# Estimates from a network trained on simulations for real and hypothetical materials

| Formula | Functional | Remark | Formation energy relative to the pure elements [eV/atom] |
|---|---|---|---|
| H9Nb10O5Si76 glass (ρ = 2.292 g/cm³) | ML-r2SCAN+rVV10 | a learned potential made the glass | -0.05 |
| glassy B9Co39Mn52 | ML-r2SCAN | a learned potential made the glass | 0.05 |
| amorphous Zn73Hf12In11Sn4 oxide | ML-r2SCAN+rVV10 | a learned potential made the glass | -1.93 |
| amorphous Zr56Hf39Mg5 oxynitride with 36% N | ML-r2SCAN+rVV10 | a learned potential made the glass | -2.90 |
| Nb0.73Si0.27O2.365 glass | ML-r2SCAN+rVV10 | a learned potential made the glass | -2.86 |
| Zn0.83In0.1P0.07O1.155 glass | ML-r2SCAN+rVV10 | a learned potential made the glass | -1.70 |
| In0.48Al0.39Si0.13O1.565 glass | ML-r2SCAN+rVV10 | a learned potential made the glass | -2.49 |
| amorphous B49Si28Ni23 oxide | ML-r2SCAN+rVV10 | a learned potential made the glass | -2.54 |
| amorphous Si58B27Zr15 oxynitride with 50% N | ML-r2SCAN+rVV10 | a learned potential made the glass | -1.95 |
| Sb16Se74Te10 glass | ML-r2SCAN+rVV10 | a learned potential made the glass | 0.01 |
| amorphous H51N14Sc8O27 at 1.943 g/cm³ | ML-r2SCAN+rVV10 | a learned potential made the glass | -1.37 |
| Zr0.67Bi0.33O1.835 glass | ML-r2SCAN+rVV10 | a learned potential made the glass | -2.97 |
| amorphous C75Si25 at 2.236 g/cm³ | ML-r2SCAN+rVV10 | a learned potential made the glass | 0.55 |
| amorphous Au46In32Zr22 oxide | ML-r2SCAN+rVV10 | a learned potential made the glass | -1.95 |
| amorphous Zn63Sb37 oxide | ML-r2SCAN+rVV10 | a learned potential made the glass | -1.60 |
| In4Se96 glass | ML-r2SCAN+rVV10 | a learned potential made the glass | 0.04 |
| amorphous Sb22Ge17Se24Te37 | ML-r2SCAN+rVV10 | a learned potential made the glass | -0.05 |
| Zn0.64Al0.17Ge0.11W0.08O1.355 glass | ML-r2SCAN+rVV10 | a learned potential made the glass | -1.98 |
| Si0.58La0.4Ba0.02O1.78 glass | ML-r2SCAN+rVV10 | a learned potential made the glass | -3.35 |
| amorphous Mg61Ga24Al15 oxide | ML-r2SCAN+rVV10 | a learned potential made the glass | -2.69 |
| amorphous Y68Ni22Co10 oxynitride with 10% N | ML-r2SCAN+rVV10 | a learned potential made the glass | -3.06 |
| Sb28Se59Si13 glass | ML-r2SCAN+rVV10 | a learned potential made the glass | -0.25 |
| Ag14Ge36S34Si16 glass | ML-r2SCAN+rVV10 | a learned potential made the glass | -0.09 |
| In0.78Zn0.15Sn0.07O1.46 glass | ML-r2SCAN+rVV10 | a learned potential made the glass | -1.74 |